Output of a DFT surrogate for known or invented materials.

ML-r2SCAN+rVV10 run on CdF₂(110) with an In(101) overlayer finished: vertical distance across the interface = 2.38 Å
ML-r²SCAN run on ScCo₃B₅Ru (Cmcm) finished: colour parameter L* = 78.8
ML-r²SCAN run on Mn₂C₂O₄ (P2₁/c) finished: ionic dielectric constant ε_ion = 5.9
ML-r²SCAN run on Ta₂AlSi (I4/mmm) finished: g(E_F) = 0.425 per eV per atom
ML-r²SCAN run on W6ZrAl (P-3m1) finished: interband imaginary permittivity ε″ at 0.5 eV = 73
ML-r2SCAN+rVV10 run on MgB₂Te₄ (I4̄), at a temperature of 300 K finished: lattice thermal diffusivity = 4.1 mm²/s
ML-r2SCAN+rVV10 run on CaAgSb (Pnma) finished: net magnetic moment μ = 0.000 μB per atom
ML-r²SCAN run on CoAlB (P-62m) finished: maximum plasma frequency = 4.44 eV